{"compound": "Ru5Co6Si", "space_group": "Immm", "method": "ML-DFT-r2SCAN", "plasma frequency [eV]": 3.26}
{"compound": "orthorhombic GaSbS3 (1 0 0) surface", "space_group": "Pnma", "method": "ML-r²SCAN+rVV10", "ionization energy [eV]": 6.10}
{"compound": "cubic GaPdSn2 (2 1 1) surface", "space_group": "Fm-3m", "method": "ML-DFT-r2SCAN", "surface energy [J/m²]": 0.40}
{"compound": "orthorhombic Ba2Ga2SiP2N8", "space_group": "Pmn2_1", "method": "ML-r²SCAN+rVV10", "shear modulus [GPa]": 83}